Properties predicted by machine learning for real and hypothetical materials

amorphous Al0.5Ho0.5O1.29N0.14 on 4H-SiC by ML-r2SCAN with hybrid band edges (remark: a learned potential made the glass; this method failed a lab check; 4f levels left out) → conduction-band edge of Al0.5Ho0.5O1.29N0.14 above that of 4H-SiC 0.57 eV
Ag2ZnSnTe4 in I-4, interstitial Sn by ML-r2SCAN with HSE06 band edges (remark: further charges may be stable) → (0/−1) acceptor level above the valence band 0.95 eV
amorphous Ga22Mg13Se65 by ML-r2SCAN+D3 (remark: a learned potential made the glass) → energy of formation (E_form) -0.61 eV per atom
Ni6Zn5Ga in P2/m by ML-r2SCAN meta-GGA → E_f -0.28 eV per atom
Pt1 V1 Zr2 in P4/mmm by ML-r2SCAN meta-GGA → predicted E_gap 0.00 eV
Al(I) alloy at 850 K by ML-r2SCAN meta-GGA → grain boundary segregation free energy -1.76 eV
orthorhombic yttrium indate by ML-r2SCAN+rVV10, without spin-orbit coupling, over all directions → electron band mass 0.40 m0
Hf (hafnium metal) in P63/mmc, dilute solid solution of chromium by ML-r2SCAN meta-GGA → enthalpy of solution from the pure element 0.82 eV